formula & space group & system & method & surface formation energy [J m-2] \\
\hline
Y₄O₂N & I4/mmm & (0 0 1) surface & ML-r2SCAN meta-GGA & 0.91 \\
Ag₂NiCo₅La₁₀ & Cm & (0 1 0) surface & ML-GGA-PBEsol & 0.80 \\
Ga₂FeCr₆ & P-62m & (10-11) surface & ML-r2SCAN meta-GGA & 1.93 \\
Co₄PSb₂ & P6₃/mmc & (0001) surface & ML-r2SCAN meta-GGA & 1.03 \\
Pt₄RhV₅ & P4/mmm & (0 0 1) surface & ML-r2SCAN meta-GGA & 2.36 \\
Co₅SiP₂ & P3 & (10-10) surface & ML-r²SCAN+rVV10 & 2.23 \\
BiK₁₈P₅ & P-6m2 & (0001) surface & ML-r²SCAN+rVV10 & 0.25 \\
Ag4As2S5 & Cm & (100) surface & ML-r²SCAN+rVV10 & 0.37 \\
Ga₃OsCo₃Ca₂Ge & Pmm2 & (1 3 2) surface & ML-r2SCAN meta-GGA & 1.26 \\
Sc₁₇Si₃₆P & R-3m & (0001) surface & ML-r2SCAN meta-GGA & 1.20 \\
Cu3MnSe4 & I-42m & (101) surface & ML-r2SCAN meta-GGA & 0.44 \\
MnGe & P4/nmm & (0 0 1) surface & ML-r2SCAN meta-GGA & 0.92 \\
LaAc₂Sr₂Cs₆F₁₉ & P-1 & (3 1 0) surface & ML-r2SCAN meta-GGA & 0.34 \\
TeOI₄ & I4/m & (3 1 0) surface & ML-r2SCAN meta-GGA & 0.08 \\
Pt3Co4 & R3m & (11-20) surface & ML-r2SCAN meta-GGA & 1.97 \\
Pt₃W & I4/mmm & (1 1 6) surface & ML-r2SCAN meta-GGA & 2.26 \\
InCdSbTe & Pca2₁ & (0 1 0) surface & ML-r²SCAN+rVV10 & 0.31 \\
Cu₃SrSi₂ & P6/mmm & (20-21) surface & ML-r2SCAN meta-GGA & 0.77 \\
HfPdF₆ & R-3 & (10-11) surface & ML-r2SCAN meta-GGA & 0.56 \\
In₄ZnMg & I422 & (3 2 1) surface & ML-r2SCAN meta-GGA & 0.47 \\
HfCo₃ & Pnma & (0 2 1) surface & ML-r2SCAN meta-GGA & 2.43 \\
Co₆O₁₂H₅ & P2₁/m & (1 0 0) surface & ML-r2SCAN meta-GGA & 0.75 \\
Hf₅Y₄O₁₀ & Cm & (5 1 0) surface & ML-r2SCAN meta-GGA & 1.38 \\
K₆Te₃Se & C2/m & (0 0 1) surface & ML-r²SCAN+rVV10 & 0.25 \\